Machine-learning estimates, not calculations

formula, symmetry, case, method, binding energy (positive if they attract) (between neutral defects) [eV]
monoclinic ordered Hf0.5Zr0.5O2, Pc, "Sr–vacancy defect pair (SrHf–VZr), ordered mixed crystal", ML-estimated HSE06, 1.81